1. W3Ta on amorphous Al2O3: ML-r²SCAN (remark: a learned potential made the glass) rigid work of separation 2.74 J/m²
2. Rh3Pd/a-Al2O3, with 2 interfacial O atoms per nm²: ML-r²SCAN (remark: a learned potential made the glass) rigid work of separation 1.51 J/m²
3. Hf3Cr/a-ZrO2: ML-r²SCAN (remark: a learned potential made the glass) rigid work of separation 4.35 J/m²
4. largely disordered PdY on amorphous Al2O3: ML-r²SCAN (remark: a learned potential made the glass) rigid work of separation 3.71 J/m²